Surrogate-model predictions

We ran ML-HSE06 on a missing O atom complexed with Mo incorporated on the Hf sublattice in m-hafnium(IV) oxide and found that its binding energy Eb (positive if bound) for (Mo(Hf)–v(O))³⁻ formed from Mo(Hf)⁻ + v(O)²⁻ is 1.81 eV.
We ran ML-estimated HSE06 on a Mn interstitial complexed with P incorporated on the Si sublattice in 4H-carborundum and found that its binding energy Eb (positive if bound) for neutral defects is 0.74 eV.
We ran ML-estimated HSE06 on Zr incorporated on the Ga sublattice complexed with B incorporated on the Ga sublattice in beta-gallium sesquioxide and found that its binding energy Eb (positive if bound) for n-type limit, EF = Ec is 0.19 eV.
We ran ML-estimated HSE06 on Zr incorporated on the Si sublattice complexed with Be incorporated on the Si sublattice in quartz (silicon(IV) oxide) (space group P3₂21, no. 154) and found that its binding energy Eb (positive if bound) for (Be(Si)–Zr(Si))⁻ formed from Be(Si)⁻ + Zr(Si)⁰ is 0.57 eV.
When C on O's site next to a vacancy of Zr in monoclinic ZrO2 (space group P21/c) is calculated with estimated HSE06, the binding energy Eb (positive if bound) for neutral defects is 9.08 eV.
When a Cu interstitial complexed with P at a substitutional site in elemental silicon-I is calculated with ML-predicted HSE06, the binding energy Eb (positive if bound) for neutral defects is 0.45 eV.
We ran surrogate HSE06 on a Cl interstitial complexed with a C interstitial in zinc-blende indium monophosphide (space group F4̄3m, no. 216) and found that its binding energy Eb (positive if bound) for neutral defects is 1.25 eV.
When Sr incorporated on the Hf sublattice complexed with Li incorporated on the Hf sublattice in monoclinic hafnium zirconate (space group Pc, no. 7) (ordered alloy) is calculated with ML-estimated HSE06, the binding energy Eb (positive if bound) for (Li(Hf)–Sr(Hf))⁵⁻ formed from Li(Hf)³⁻ + Sr(Hf)²⁻ is -0.64 eV.
We ran ML-estimated HSE06 on a Na interstitial complexed with Ti incorporated on the Al sublattice in sapphire (aluminum(III) oxide) and found that its binding energy Eb (positive if bound) for (Ti(Al)–Naᵢ)²⁻ formed from Ti(Al)⁻ + Naᵢ⁻ is 0.64 eV.